1. a-SiO2/a-HfO2 (oxide layer: 75% Te + 25% Dy): ML-r2SCAN meta-GGA (remark: a learned potential made the glass; this method failed a lab check; the HfO2 is largely crystalline) threshold shift -0.69 V
2. a-SiO2/a-HfO2 (oxide layer: 75% Be + 25% Th): ML-r2SCAN meta-GGA (remark: a learned potential made the glass; this method failed a lab check; the HfO2 is largely crystalline) threshold shift -0.07 V
3. amorphous SiO2/HfO2 with an oxide layer of 75% Li and 25% Nb: ML-r2SCAN meta-GGA (remark: a learned potential made the glass; this method failed a lab check; the HfO2 is largely crystalline) threshold shift -0.80 V
4. a-SiO2/a-HfO2 (oxide layer: 75% Ta + 25% Sr): ML-r2SCAN meta-GGA (remark: a learned potential made the glass; this method failed a lab check; the HfO2 is largely crystalline) threshold shift -0.44 V
5. a-SiO2/a-HfO2 (oxide layer: 75% Li + 25% Pm): ML-r2SCAN meta-GGA (remark: a learned potential made the glass; this method failed a lab check; the HfO2 is largely crystalline) threshold shift -0.79 V
6. a-SiO2/a-HfO2 (oxide layer: 75% Pm + 25% Ta): ML-r2SCAN meta-GGA (remark: a learned potential made the glass; this method failed a lab check; the HfO2 is largely crystalline) threshold shift -0.40 V
7. a-SiO2/a-HfO2 (oxide layer: 75% Lu + 25% Na): ML-r2SCAN meta-GGA (remark: a learned potential made the glass; this method failed a lab check; the HfO2 is largely crystalline) threshold shift -0.69 V
8. a-SiO2/a-HfO2 (oxide layer: 50% Fe + 50% La): ML-r2SCAN meta-GGA (remark: a learned potential made the glass; this method failed a lab check; the HfO2 is largely crystalline) threshold shift -0.48 V
9. amorphous SiO2/HfO2 with an oxide layer of 75% Mg and 25% Gd: ML-r2SCAN meta-GGA (remark: a learned potential made the glass; this method failed a lab check; the HfO2 is largely crystalline) threshold shift -0.38 V
10. a-SiO2/a-HfO2 (oxide layer: 75% Cs + 25% Ti): ML-r2SCAN meta-GGA (remark: a learned potential made the glass; this method failed a lab check; the HfO2 is largely crystalline) threshold shift -1.72 V
11. a-SiO2/a-HfO2 (oxide layer: 75% Eu + 25% Tl): ML-r2SCAN meta-GGA (remark: a learned potential made the glass; this method failed a lab check; the HfO2 is largely crystalline) threshold shift -0.62 V
12. amorphous SiO2/HfO2 with an oxide layer of 50% Bi and 50% Sn: ML-r2SCAN meta-GGA (remark: a learned potential made the glass; this method failed a lab check; the HfO2 is largely crystalline) threshold shift -0.37 V
13. a-SiO2/a-HfO2 (oxide layer: 75% Ta + 25% Rb): ML-r2SCAN meta-GGA (remark: a learned potential made the glass; this method failed a lab check; the HfO2 is largely crystalline) threshold shift -0.81 V
14. a-SiO2/a-HfO2 (oxide layer: 75% Sr + 25% Sc): ML-r2SCAN meta-GGA (remark: a learned potential made the glass; this method failed a lab check; the HfO2 is largely crystalline) threshold shift -0.96 V
15. a-SiO2/a-HfO2 (oxide layer: 50% Ca + 50% U): ML-r2SCAN meta-GGA (remark: a learned potential made the glass; this method failed a lab check; the HfO2 is largely crystalline) threshold shift -0.38 V
16. a-SiO2/a-HfO2 (oxide layer: 75% Eu + 25% Sr): ML-r2SCAN meta-GGA (remark: a learned potential made the glass; this method failed a lab check; the HfO2 is largely crystalline) threshold shift -0.62 V
17. amorphous SiO2/HfO2 gate stack with 10.9×10¹⁴ cations/cm² in its YO_x dipole layer: ML-r2SCAN meta-GGA (remark: a learned potential made the glass; this method failed a lab check; the HfO2 is largely crystalline) threshold shift -0.39 V
18. amorphous SiO2/HfO2 gate stack with 3.6×10¹⁴ cations/cm² in its NbO_x dipole layer: ML-r2SCAN meta-GGA (remark: a learned potential made the glass; this method failed a lab check; the HfO2 is largely crystalline) threshold shift -0.24 V
19. a-SiO2/a-HfO2 (oxide layer: 50% Lu + 50% Y): ML-r2SCAN meta-GGA (remark: a learned potential made the glass; this method failed a lab check; the HfO2 is largely crystalline) threshold shift -0.31 V
20. a-SiO2/a-HfO2 (oxide layer: 50% Ba + 50% Nd): ML-r2SCAN meta-GGA (remark: a learned potential made the glass; this method failed a lab check; the HfO2 is largely crystalline) threshold shift -1.04 V
21. a-SiO2/a-HfO2 (oxide layer: 50% Ag + 50% Ba): ML-r2SCAN meta-GGA (remark: a learned potential made the glass; this method failed a lab check; the HfO2 is largely crystalline) threshold shift -1.22 V
22. a-SiO2/a-HfO2 (oxide layer: 75% Gd + 25% La): ML-r2SCAN meta-GGA (remark: a learned potential made the glass; this method failed a lab check; the HfO2 is largely crystalline) threshold shift -0.51 V
23. a-SiO2/a-HfO2 (oxide layer: 75% Ge + 25% Sc): ML-r2SCAN meta-GGA (remark: a learned potential made the glass; this method failed a lab check; the HfO2 is largely crystalline) threshold shift -0.07 V
24. a-SiO2/a-HfO2 (oxide layer: 75% Yb + 25% Na): ML-r2SCAN meta-GGA (remark: a learned potential made the glass; this method failed a lab check; the HfO2 is largely crystalline) threshold shift -0.71 V